Neural-network predictions for possibly hypothetical materials (not first-principles results):

[ML-r²SCAN] Br2 Cu2 Se2 Si1 Zn1 in P-42m: hole mass = 0.99 m₀
[ML-r2SCAN+rVV10] C2221 Y3TaO7(010) on P63/mmc AgCoO2(10-10) (remark: this method failed a lab check): work of separation = 1.19 J/m2
[ML-r²SCAN] Ag5 F2 Pd1 in Cm: shear modulus = 24.4 GPa
[ML-HSE] F1 Ga1 Lu2 O4 in P32, point defect Ni_Lu (remark: further charges may be stable): acceptor ionization energy (0/1−) = 1.20 eV
[ML-r2SCAN+rVV10] Ca3ScSb2 in Ibam: intraband plasma frequency = 1.52 eV
[ML-r²SCAN] As1 Sb2 Sc4 Te1 in P2/m: intraband plasma frequency = 3.48 eV
[ML-r²SCAN] Ba2 Cu2 O7 Pr1 Y1 in P21/c: shear modulus = 59 GPa
[ML-r²SCAN] amorphous Co41Fe41B18 (remark: a learned potential made the glass): formation energy per atom = 0.02 eV/atom
[an ML model of a dielectric-dependent hybrid + SOC] AgTaO3/SrTiO3 on KTaO3(001) (remark: this method failed a lab check): CBO (SrTiO3 − AgTaO3) = -0.12 eV
[ML-r2SCAN+rVV10, quasi-harmonic to first order] SbICl2 in Pnma: average linear CTE at room temperature (r2SCAN) = 35.3 ppm/°C
[ML-r²SCAN] amorphous SiO2/HfO2 stack with an oxide layer whose cations are 50% lanthanum and 50% zirconium (remark: a learned potential made the glass; this method failed a lab check; the HfO2 is largely crystalline): threshold voltage shift ΔV_th = -0.400 V
[ML-r2SCAN+rVV10 with HSE06 band edges] hexagonal Sc5Si3(0001) on top of cubic ScF3(100) (remark: this method failed a lab check): n-SBH = 1.28 eV
[ML-r²SCAN] Co2ZnAgGe2 in I-4: shear modulus = 43.1 GPa
[ML-r2SCAN+rVV10 with HSE06 band edges] C2/m ZnV2O6(201) on Fm-3m Na2Te(111): VBO (ZnV2O6 − Na2Te) = -3.10 eV
[ML-r2SCAN+rVV10] Cu2 Rh1 Te6 in P-31m: predicted VBM–CBM gap = 0.00 eV
[ML-r2SCAN+rVV10] BaCaSnS4 in P21/m, (001) surface, from the bulk band edges: valence band maximum below the vacuum level = 3.95 eV